At the ML-DFT-r2SCAN level, Zr<sub>2</sub>CoNi [P4/nmm, tetragonal] shows an ε″(633 nm) of 19.3. According to ML-DFT-r2SCAN, NiBiMoPdO7 [Pnma] has an ε″(633 nm) of 4.6. According to ML-DFT-r2SCAN, ScZr<sub>8</sub> [P6/mmm, hexagonal] has an ε″(633 nm) of 25.5. According to ML-DFT-r2SCAN, Pd<sub>8</sub>C<sub>4</sub>Bi [C2/m, monoclinic] has an ε″(633 nm) of 16.7.